Estimated by a model fitted to DFT

| Crystal | Symmetry | Case | Theory | Remark | Result |
|---|---|---|---|---|---|
| β-Ga2O3 | - | tin on the gallium site beside boron on the gallium site | ML-HSE06 | - | binding energy (positive if they attract) (Fermi level at mid-gap) 0.14 eV |
| beta-Si3N4 | P63/m | complex of hafnium on the silicon site and a Li_i interstitial | ML-estimated HSE06 | - | charge-conserving binding energy for Hf_Si(-1) + Li_i(-1) → Hf_Si–Li_i(-2) 0.83 eV |
| bulk 2H-WS2 | - | Sn_W substitutional defect as a nearest neighbour of a vacancy left by a missing W atom | ML-estimated HSE06 | - | binding energy for all-neutral constituents 0.96 eV |
| silicon | - | Li_i defect directly beside the Te-on-Si substitution | ML-predicted HSE06 | - | binding energy (Fermi level at the valence band's top) -0.74 eV |
| fluorite CaF2 | - | C in place of one F atom paired with a Ni atom at an interstitial site | estimated HSE06 | - | binding energy evaluated at the conduction band's bottom 0.57 eV |
| bixbyite In2O3 | Ia-3 | first-neighbour pair formed by Ca substituting for In and Zn occupying one In site | ML-HSE06 | shallow levels aren't counted | transition level above valence band (0/-1) 1.35 eV |
| SiGe, ordered as zinc blende (the real alloy is random) | - | Ga on Si's site next to Lu on Ge's site | surrogate HSE06 | - | binding energy for Ga_Si(-1) + Lu_Ge(-1) → Ga_Si–Lu_Ge(-2) -0.44 eV |
| germanium | - | F on Ge's site next to interstitial F | ML-HSE06 | - | energy lowering upon pairing, F_Ge(+3) + F_i(-1) → F_Ge–F_i(+2) 2.52 eV |
| α-Al2O3 | - | V_Al vacancy beside a Sn_Al substitution | estimated HSE06 | shallow levels aren't counted | ε(0/-1) referenced to the valence band edge 1.39 eV |
| zinc-blende GaAs | - | 1NN complex of a single Sn atom replacing Ga with the Mn_i defect | estimated HSE06 | - | pair binding energy (Sn_Ga(+1) + Mn_i(+1) → Sn_Ga–Mn_i(+2)) -0.27 eV |
| CuAu-I ordered InGaAs2 | - | Sn on Ga's site next to Ti on Ga's site, an ordered alloy | ML-estimated HSE06 | - | equilibrium binding energy at mid-gap -0.25 eV |
| monoclinic HfO2 | - | O-site As with an adjacent O vacancy [+3] | ML-estimated HSE06 | - | kinetic barrier to long-range diffusion 2.77 eV |